ML-HSE06 with spin–orbit coupling predicts that the In0.25Ga0.75As0.1875Sb0.8125/AlAs heterojunction, pseudomorphic on InP(001) (remark: this method failed a lab check) has an Ec(second layer) - Ec(first layer) of -0.01 eV.

ML-r2SCAN+rVV10 with HSE06 band edges predicts that half-Heusler LiZnP (110) on a cubic SrTiO3 (100) substrate has an Ev(film) - Ev(substrate) of 2.88 eV.

ML-DFT-HSE06 gives Sr2Y2BeCu2Te5S2 in P21 an estimated electronic band gap of 1.53 eV.

ML-DFT-r2SCAN predicts that LiCo2Ni2 in P-3m1 has a ΔEf of 0.06 eV per atom.

ML-r2SCAN+rVV10 with HSE06 band edges predicts that Se on Sb's site in KSb in P21/c (in the growth that favours it most) (remark: further charges may be stable) has a defect formation enthalpy with the Fermi energy at midgap of 1.23 eV.

ML-r2SCAN+rVV10 gives a neutral vacancy on the erbium sublattice in Er4ZnIn3 in P4/mmm (at the Er-rich extreme) an E_f of 1.61 eV.

ML-r2SCAN+rVV10 gives TlZnI3 in P1 an average electron effective mass of 0.78 m₀.

ML-r2SCAN+rVV10 gives Y5SnSe5 in C2/m a K0 of 62 GPa.

ML-r2SCAN+rVV10 with HSE06 band edges predicts that the A15 Cr3Si (100)/tetragonal Sr3Ti2O7 (001) contact (remark: this method failed a lab check) has an n-type barrier height of 0.17 eV.

ML-r2SCAN+rVV10 predicts that a-Zr–Nb–Ge–O–N (16.1 at.% Zr, 10.4 at.% Nb, 7 at.% Ge, 55.2 at.% O and 11.3 at.% N) (remark: a learned potential made the glass) has a volumetric mass density of 5.15 g/cm³.

ML-DFT-r2SCAN predicts that a crystalline MoTa/a-Al2O3 stack (remark: a learned potential made the glass) has a work of adhesion Wad for rigid separation of 2.73 J m-2.

an ML model of a learned potential gives a-Al–Si–Ta–O (17.3 at.% Al, 12.3 at.% Si, 5.6 at.% Ta and 64.7 at.% O) a volumetric mass density of 3.43 g/cm³.

ML-r2SCAN+rVV10 predicts that C3H7NiNO6 in I-42m has an estimated electronic band gap of 3.00 eV.

ML-r2SCAN+rVV10 gives a-Ta–Al–Hf–O (19.2 at.% Ta, 8.5 at.% Al, 3.8 at.% Hf and 68.5 at.% O) (remark: a learned potential made the glass) a formation energy per atom of -3.14 eV per atom.

ML-DFT-r2SCAN predicts that ScRuAgIn in Pmmm has an estimated electronic band gap of 0.00 eV.

ML-r2SCAN+rVV10 with HSE06 band edges gives Fm-3m InTe(111) on Fm-3m MgSe(100) (remark: this method failed a lab check) an n-type barrier height of 1.02 eV.

ML-r2SCAN+D3 gives a-GeAsS (atomic ratio Ge:As:S = 33:39:28) (remark: a learned potential made the glass) an estimated gap without tail states of 1.40 eV.

ML-DFT-r2SCAN gives a-Si–Al–O–N (34.5 at.% Si, 3 at.% Al, 40.6 at.% O and 21.9 at.% N) (remark: a learned potential made the glass) a formation energy per atom of -2.16 eV per atom.

ML-r2SCAN+rVV10 with HSE06 band edges gives MoSSe monolayer (Se side down) in contact with RuAl (110) (remark: this method failed a lab check) an n-type barrier height of 0.92 eV.

ML-DFT-r2SCAN gives RhCaO4 (100) in Cmmm a vacuum work function of 6.21 eV.

ML-r2SCAN with hybrid band edges predicts that a 4H-SiC channel with an a-Be2In2O5 dielectric (remark: a learned potential made the glass; this method failed a lab check) has a conduction-edge offset (barrier for electrons) of -1.43 eV.

ML-DFT-r2SCAN gives Ta2RuGe (131) in Ama2 a γ_surf of 2.20 J m-2.

ML-r2SCAN+U+rVV10 gives CsCdNiBr6 in R-3 an average electron effective mass of 4.9 m₀.

ML-DFT-r2SCAN predicts that MnMo12Pt3C8 in Cm has a free-carrier plasma frequency of 2.42 eV.

ML-DFT-HSE06 predicts that K2Te3O8 in P21/c has an estimated electronic band gap of 3.79 eV.

ML-DFT-HSE06 predicts that silicon incorporated on the gallium sublattice in ordered Ga0.5Al0.5P in I-42d (remark: further charges may be stable) has a (+1/0) CTL above the VBM of 2.25 eV.

ML-r2SCAN and r2SCAN+rVV10 predicts that SrAlGaS4 in Cm has an electronic part of the relative permittivity (εel) of 4.46.

ML-DFT-r2SCAN predicts that a-Sr–La–Sc–O (26.2 at.% Sr, 10.4 at.% La, 8.6 at.% Sc and 54.8 at.% O) (remark: a learned potential made the glass) has a formation energy per atom of -3.04 eV per atom.

ML-HSE06 with spin–orbit coupling predicts that the Ga0.625In0.375Sb/ZnSe heterojunction, pseudomorphic on InP(001) (remark: this method failed a lab check) has an Ev(first layer) - Ev(second layer) of 1.73 eV.

ML-r2SCAN+rVV10 with HSE06 band edges gives F-43m CuCl(110) on Fm-3m SrF2(110) an Ev(film) - Ev(substrate) of 4.53 eV.

ML-DFT-r2SCAN gives HfSc15Al16Pt2 in I4/mmm an estimated electronic band gap of 0.00 eV.

ML-DFT-r2SCAN gives Ba6Sr6GaS5 in P-4 an estimated electronic band gap of 0.00 eV.